Surrogate-model predictions

When Nb on Si's site next to Zn on Si's site in 4H-SiC (P63mc) is calculated with ML-HSE06 hybrid DFT, the binding energy (Nb_Si^+ + Zn_Si^- → (Nb_Si–Zn_Si)^0, positive = bound) is 0.8 eV.